| Formula | Method | Remark | Result |
|---|---|---|---|
| AlxGa1−xN (x = 0.1875)/In0.0625Al0.6875Ga0.25N heterojunction, (10−10) orientation, at the in-plane lattice constant of GaN | ML-HSE06 + spin-orbit coupling | this method failed a lab check | valence band lineup (Al0.1875Ga0.8125N measured from In0.0625Al0.6875Ga0.25N) 0.24 eV |
| Al0.5Ga0.5P/AlAs0.5625P0.4375 on GaP(001) | ML-HSE06 + spin-orbit coupling | this method failed a lab check | valence band lineup (Al0.5Ga0.5P measured from AlAs0.5625P0.4375) -0.15 eV |
| GaAs/HgxCd1−xS (x = 0.25) heterojunction, (001) orientation, at the in-plane lattice constant of GaAs | ML-HSE06 + spin-orbit coupling | this method failed a lab check | valence band lineup (GaAs measured from Hg0.25Cd0.75S) 1.06 eV |
| In0.625Ga0.375P/Al0.5Ga0.5As0.75Sb0.25 on GaAs(001) | ML-HSE06 + spin-orbit coupling | this method failed a lab check | valence band lineup (In0.625Ga0.375P measured from Al0.5Ga0.5As0.75Sb0.25) -0.59 eV |
| GaAs0.8125Sb0.1875/Al0.6875Ga0.3125P on GaAs(001) | ML-HSE06 + spin-orbit coupling | this method failed a lab check | valence band lineup (GaAs0.8125Sb0.1875 measured from Al0.6875Ga0.3125P) 1.03 eV |
| Zn0.25Mg0.75S0.625Te0.375/InxAl1−xP (x = 0.3125) heterojunction, (001) orientation, at the in-plane lattice constant of InP | ML-HSE06 + spin-orbit coupling | this method failed a lab check | valence band lineup (Zn0.25Mg0.75S0.625Te0.375 measured from In0.3125Al0.6875P) -0.30 eV |
| In0.125Al0.875As/Al0.4375Ga0.5625As on InP(001) | ML-HSE06 + spin-orbit coupling | this method failed a lab check | valence band lineup (In0.125Al0.875As measured from Al0.4375Ga0.5625As) -0.29 eV |
| InAs0.3125P0.6875/In0.625Al0.375As on GaAs0.1875Sb0.8125(001) | ML-HSE06 + spin-orbit coupling | this method failed a lab check | valence band lineup (InAs0.3125P0.6875 measured from In0.625Al0.375As) -0.09 eV |
| GaAs1−xSbx (x = 0.25)/In0.0625Al0.875Ga0.0625P heterojunction, (001) orientation, at the in-plane lattice constant of GaAs | ML-HSE06 + spin-orbit coupling | this method failed a lab check | valence band lineup (GaAs0.75Sb0.25 measured from In0.0625Al0.875Ga0.0625P) 1.24 eV |
| In0.125Ga0.875As/Al0.125Ga0.875As on In0.8125Ga0.1875P(001) | ML-HSE06 + spin-orbit coupling | this method failed a lab check | valence band lineup (In0.125Ga0.875As measured from Al0.125Ga0.875As) 0.04 eV |
| GaAs1−xSbx (x = 0.75)/AlAs1−xSbx (x = 0.8125) heterojunction, (001) orientation, at the in-plane lattice constant of AlSb | ML-HSE06 + spin-orbit coupling | this method failed a lab check | valence band lineup (GaAs0.25Sb0.75 measured from AlAs0.1875Sb0.8125) 0.49 eV |
| Al0.5625Ga0.4375As0.0625Sb0.9375/In0.4375Ga0.5625As0.9375Sb0.0625 heterojunction, (001) orientation, at the in-plane lattice constant of InP | ML-HSE06 + spin-orbit coupling | this method failed a lab check | valence band lineup (Al0.5625Ga0.4375As0.0625Sb0.9375 measured from In0.4375Ga0.5625As0.9375Sb0.0625) 0.49 eV |